Predictions of a model fitted to DFT for materials that may not exist:

| Compound | Space group | Theory | Estimated band gap [eV] |
|---|---|---|---|
| La2MgSb4 | P-4m2 | ML-r2SCAN+rVV10 | 0.00 |